{"compound": "amorphous As19Ge26S8Te47", "method": "ML-r²SCAN+D3", "remark": "a learned potential made the glass", "ΔEf [eV/atom]": 0.05}
{"compound": "TeGeO3", "space_group": "R-3c", "method": "ML-r²SCAN+rVV10", "estimated Eg [eV]": 0.55}
{"compound": "trigonal Ni2In3(0001)/hexagonal YGa2(0001) stack", "method": "ML-r²SCAN+rVV10", "remark": "this method failed a lab check", "work of separation (WoS) [J/m2]": 2.51}
{"compound": "SrCuInSe2S", "space_group": "Cmcm", "method": "ML-DFT (r2SCAN)", "remark": "without LO-TO splitting", "highest phonon wavenumber at q = 0 (without LO–TO splitting) [cm-1]": 277}
{"compound": "Zn3SrGe14Se8O24", "space_group": "F-43m", "system": "Zn vacancy diffusion, ion charge: 2, path: the easiest", "method": "ML-HSE06 on a learned potential's paths", "migration barrier Em [eV]": 1.28}
{"compound": "amorphous Ti0.84Si0.16O2", "method": "ML-r²SCAN+rVV10", "remark": "a learned potential made the glass", "density [g/cm^3]": 3.60}
{"compound": "Hf(0001) coating on anatase-type TiO2(101)", "method": "ML-r²SCAN+rVV10", "remark": "this method failed a lab check", "interfacial cleavage energy [J/m2]": 2.61}
{"compound": "Ru(0001) coating on KCl(001)", "method": "ML-r²SCAN+rVV10 with HSE06 band edges", "n-type Schottky barrier height [eV]": 2.70}
{"compound": "melt-quenched amorphous In₂O₃-doped SiO₂ (18.3 mol% In₂O₃)", "method": "ML-r²SCAN+rVV10", "remark": "a learned potential made the glass", "E-modulus [GPa]": 70}
{"compound": "Cd3AsI3", "space_group": "Cmc21", "method": "ML-DFT (r2SCAN)", "K0 [GPa]": 17.9}
{"compound": "Ir2Hf2Ca(101) surface", "space_group": "I4/mmm", "method": "ML-RPBE", "RPBE-calculated oxygen adsorption energy ΔE_O* [eV]": -2.59}
{"compound": "amorphous Si42La29Al29 oxide", "method": "ML-r²SCAN+rVV10", "remark": "a learned potential made the glass", "E-modulus [GPa]": 82}
{"compound": "Nb10V6Ni3As15", "space_group": "P3", "method": "ML-r²SCAN+D4", "K0 [GPa]": 160}
{"compound": "rock-salt LiI(110) deposited on tetragonal ZrO2(001)", "method": "ML-r²SCAN+rVV10 with HSE06 band edges", "valence band offset (LiI relative to ZrO2) [eV]": 2.49}
{"compound": "NiV4Ge3", "space_group": "Cmmm", "method": "ML-DFT (r2SCAN)", "estimated Eg [eV]": 0.00}
{"compound": "LaxBi1−xScO3 (x = 0.5)/Ba0.5Pb0.5Zr0.75Ge0.25O3 heterojunction grown on LaInO3(001)", "method": "an ML model of a dielectric-dependent hybrid + SOC", "remark": "this method failed a lab check", "valence band offset (La0.5Bi0.5ScO3 relative to Ba0.5Pb0.5Zr0.75Ge0.25O3) [eV]": 0.27}
{"compound": "Ca2TaN3", "space_group": "C2/c", "method": "ML-hybrid DFT (HSE06)", "estimated Eg [eV]": 3.06}
{"compound": "ZnY2SrO5", "space_group": "Pnma", "method": "ML-DFT (r2SCAN)", "αV/3 at 300 K [×10⁻⁶ K⁻¹]": 10.9}
{"compound": "GeAsS3F", "space_group": "Pm", "method": "ML-hybrid DFT (HSE06)", "estimated Eg [eV]": 2.94}
{"compound": "amorphous Ga13Sb23Se54Si10", "method": "an ML model of a learned potential", "density [g/cm^3]": 4.65}
{"compound": "Si(100) contacted by MgAu, with interfacial P", "method": "ML-DFT (r2SCAN)", "interfacial energy σ [J/m2]": 0.82}
{"compound": "amorphous Si0.59P0.36Mg0.05O2.13", "method": "ML-r²SCAN+rVV10", "remark": "a learned potential made the glass", "density [g/cm^3]": 2.35}
{"compound": "rhodium containing dissolved gallium at 650 kelvin", "method": "ML-DFT (r2SCAN)", "ΔG_seg at grain boundaries [eV]": -0.32}
{"compound": "Al4InCuI8", "space_group": "F-43m", "method": "ML-DFT (r2SCAN)", "shear modulus μ [GPa]": 8.4}
{"compound": "Ru2Mn2O7", "space_group": "P4/ncc", "method": "ML-hybrid DFT (HSE06)", "estimated Eg [eV]": 0.15}
{"compound": "I-42d SiO2(100) on C2/m BiSe2(100)", "method": "ML-r²SCAN+rVV10 with HSE06 band edges", "valence band offset (SiO2 relative to BiSe2) [eV]": -3.91}
{"compound": "melt-quenched amorphous Ta₂O₅/GeO₂-doped HfO₂ (5.8 mol% Ta₂O₅ and 5.3 mol% GeO₂)", "method": "ML-r²SCAN with HSE06's shift", "remark": "a learned potential made the glass; this method failed a lab check", "estimated Tauc gap energy ET [eV]": 5.12}
{"compound": "Fm-3m Pd(110) on I41/amd TiO2(112)", "method": "ML-r²SCAN+rVV10", "remark": "this method failed a lab check", "work of separation (WoS) [J/m2]": 1.17}
{"compound": "BaH2P2O6·2H2O", "space_group": "C2221", "method": "ML-evGW0", "estimated Eg [eV]": 9.88}
{"compound": "β-(LaxSc1−x)2O3 (x = 0.375)/β-Al1.25In0.25Ga0.5O3 heterojunction grown on β-AlIn0.25Ga0.75O3(−201)", "method": "an ML model of a dielectric-dependent hybrid + SOC", "remark": "this method failed a lab check", "conduction band offset (β-Al1.25In0.25Ga0.5O3 relative to β-La0.75Sc1.25O3) [eV]": -0.69}
{"compound": "CsMgFeH7", "space_group": "C2", "method": "ML-GW (G₀W₀@r²SCAN)", "estimated Eg [eV]": 4.01}
{"compound": "freieslebenite PbAgSbS3", "method": "ML-GW (G₀W₀@r²SCAN)", "estimated Eg [eV]": 1.82}